amorphous boron silicon oxynitride (Si/(B+Si) = 0.37, N/(N+O) = 0.92) / ML-r2SCAN meta-GGA (remark: a learned potential made the glass) / static dielectric constant 6.77
amorphous aluminum hafnium oxynitride (Hf/(Al+Hf) = 0.35, N/(N+O) = 0.05) / ML-r2SCAN meta-GGA (remark: a learned potential made the glass) / static dielectric constant 12.6
amorphous Zr56Hf26Bi15Si3 oxide / ML-r2SCAN meta-GGA (remark: a learned potential made the glass) / static dielectric constant 22.6
amorphous Si0.7Te0.17Al0.13O1.935 / ML-r2SCAN meta-GGA (remark: a learned potential made the glass) / static dielectric constant 5.41
amorphous H27B27Fe34C12 at 1.959 g/cm³ / ML-r2SCAN meta-GGA (remark: a learned potential made the glass) / static dielectric constant 12.7
amorphous Al0.77Mg0.18Nb0.05O1.46 / ML-r2SCAN meta-GGA (remark: a learned potential made the glass) / static dielectric constant 9.4
amorphous Hf56Ta24Zr20 oxide / ML-r2SCAN meta-GGA (remark: a learned potential made the glass) / static dielectric constant 20.1
amorphous Al0.37Zr0.25Na0.22Ti0.16O1.485 / ML-r2SCAN meta-GGA (remark: a learned potential made the glass) / static dielectric constant 13.4